Estimated by a model fitted to DFT

surrogate HSE06 predicts that an As atom occupying an In site paired with W in place of one In atom in InGaZnO4 in P2/m (an ordered alloy) has a complex binding energy for total charge +2 of 0.43 eV.

ML-predicted HSE06 predicts that a complex of substitutional Be on the Ga site and one Ti atom in place of a host Ga atom at nearest-neighbour separation in wurtzite GaN in P63mc has a binding energy with pair and constituents neutral of 3.04 eV.

ML-estimated r2SCAN gives the +2 state of Be on Si moving with a neighbouring V_Si in Si (diamond-cubic) an energy barrier for diffusion (excluding formation) of 1.51 eV.

surrogate HSE06 predicts that one O atom in an interstitial position next to an empty In lattice site in c-In2O3 has a binding energy (positive if they attract) (v_In(-1) + O_i(0) → v_In–O_i(-1)) of 1.61 eV.

estimated HSE06 gives an extra, interstitial Hf atom paired with a Ni atom at an interstitial site in monoclinic HfO2 (remark: shallow levels aren't counted) a E_C − ε(-2/-3) of 0.03 eV.

ML-predicted HSE06 gives Mg on Si's site next to Si on C's site in 4H-SiC in P63mc (remark: shallow levels aren't counted) a transition level below conduction band (+5/+3) of 3.04 eV.

surrogate HSE06 gives Sc on the B sublattice as a nearest neighbour of the Na_i defect in BN in F-43m (remark: shallow levels aren't counted) a +1/0 level relative to the VBM of 5.27 eV.

ML-estimated HSE06 gives the Fe_Al-Hf_Al complex in alpha-Al2O3 in R-3c a binding energy with pair and constituents neutral of 3.53 eV.

surrogate HSE06 gives C substituting for S next to a Li interstitial in 2H-MoS2 in P63/mmc an energy lowering upon pairing, C_S(-2) + Li_i(+1) → C_S–Li_i(-1) of 1.71 eV.

ML-predicted HSE06 predicts that a Si substitutional on Ga paired with the vanadium interstitial in GaAs (remark: shallow levels aren't counted) has a transition level below conduction band (+3/+2) of 1.3 eV.

ML-r2SCAN predicts that interstitially diffusing As, q = +1 in C (diamond-cubic) has a hopping barrier for long-range diffusion of 4.5 eV.

surrogate HSE06 gives the Fe-on-Ga substitution and Mo substituting for Ga on neighbouring sites in β-Ga2O3 in C2/m a pair binding energy (Fe_Ga(0) + Mo_Ga(+1) → Fe_Ga–Mo_Ga(+1)) of 0.01 eV.

estimated HSE06 predicts that a single K interstitial directly beside Zn on the Ga sublattice in CuAu-I ordered InGaAs2 (an ordered alloy) has a binding energy of the neutral pair of 1.03 eV.

ML-r2SCAN gives beryllium hopping via vacancies in GeO2 in P42/mnm (rutile, on Ge's site, paired with a vacancy of Ge, charge -6) a migration barrier of 2.01 eV.

ML-HSE06 gives C on Te's site next to P on Te's site in zinc-blende CdTe a binding energy evaluated at the conduction band's bottom of -0.4 eV.

ML-estimated HSE06 gives the 1NN complex of the Zr_Si substitutional defect with an interstitial H atom in beta-Si3N4 in P63/m (remark: shallow levels aren't counted) a thermodynamic charge transition level (-2/-3) from the valence band of 5.54 eV.